Properties predicted by machine learning.

Co2O9Y4 [P21/c, no. 14], calcium on the yttrium site, in the growth regime where the defect forms most readily; ML-r2SCAN with HSE06 band edges (remark: further charges may be stable); formation energy with Fermi level in mid gap: 0.54 eV
Rb3Na3La2Au4S7 [R-3], neutral S vacancy, S-rich; ML-r2SCAN; defect formation energy: 3.26 eV
MgTiAu2 [Pmmm]; ML-r2SCAN; plasma frequency: 5.04 eV
C10H8N4O14SLu2 [C2/c]; ML-HSE06; estimated band gap: 4.49 eV